Rough figures, taken from calculations and perturbed at random

According to approximate DFT-HSE06, the complex formed by a Ta atom occupying a Hf lattice site and a Sc atom occupying a Hf lattice site (TaHf–ScHf) in polar orthorhombic HfO2 (Pca2_1, No. 29) (remark: some electrons of Sc_Hf–Ta_Hf(-5) may be the host's own; Sc_Hf–Ta_Hf(-5) may not be converged; some electrons of Ta_Hf(-4) may be the host's own) has an association energy (energy released on pairing) for (Sc_Hf-Ta_Hf)^5- from Sc_Hf^- + Ta_Hf^4- of -0.07 eV.
According to approximate DFT-HSE06, the complex formed by a Sn atom occupying a Si lattice site and a S atom occupying an O lattice site (SnSi–SO) in alpha-quartz SiO2 (P3_221, No. 154) (remark: the host may rearrange around S_O–Sn_Si(-1)) has an association energy (energy released on pairing) for Fermi energy at the conduction band edge of 1.09 eV.
According to approximate DFT-HSE06, the complex formed by H in an interstitial position and H in an interstitial position (H_i–H_i) in α-Al2O3 (R-3c, No. 167) has an association energy (energy released on pairing) for neutral defects of 4.12 eV.
At the approximate DFT-HSE06 level, the complex formed by a Ti atom occupying a Zr lattice site and a Sc atom occupying a Zr lattice site (TiZr–ScZr) in monoclinic ZrO2 shows an association energy (energy released on pairing) for (Sc_Zr-Ti_Zr)^0 from Sc_Zr^0 + Ti_Zr^0 of -0.09 eV.
According to approximate DFT-HSE06, the complex formed by Be in an interstitial position and a Mn atom occupying a Ga lattice site (Be_i–Mn_Ga) in alpha-GaN has an association energy (energy released on pairing) for (Mn_Ga-Be_i)^+ from Mn_Ga^- + Be_i^2+ of 1.36 eV.